A fitted model's guesses for possibly hypothetical materials (not first-principles results).

- Si0.78Y0.18Sr0.04O1.181N0.459 glass: an ML model of a learned potential density 3.15 g/cm³
- 38.6La2O3-36.8Al2O3-24.6SiO2 glass (mol%): an ML model of a learned potential density 4.54 g/cm³
- 58.2SiO2-29.1La2O3-12.8Ta2O5 glass (mol%): an ML model of a learned potential density 5.16 g/cm³
- Si0.73Al0.27O1.599N0.178 glass: an ML model of a learned potential density 2.42 g/cm³